Estimates, from a fitted model

For each compound: ML-estimated low-frequency dielectric constant; ML-estimated total thermal conductivity [W/(m K)]
SrZrSi₃O₉, 8.0 2.52
Co(BrO3)2, 6.0 2.49
LuBi₂O₄F, 28.7 1.52
MgLiNdGe₃O₉, 10.6 2.52
BaZrTi₃O₉ (P6̄c2, no. 188), 27.4 1.70
NaNbZnReO₆, 20.5 1.95
Sr₄TiRu₃O₁₂, 38.8 1.92
Sm₆Ti₆CoHO₂₃, 35.2 1.66
KPrMo2O8, 10.8 2.50
SiO(IO₃)₂ (Cmc2₁, no. 36), 8.5 2.06
Zn₀.₉₆Ca₀.₀₄O, 8.6 14.6
SbIn₃(BO₃)₄, 14.8 3.10
CdCoPO₅, 8.9 2.94
Ba₅PTa₃O₁₅, 19.9 1.56
Ba₃LaSb₃O₁₂ (R3̄, no. 148), 16.5 1.69
PHGa₂O₅, 8.2 3.06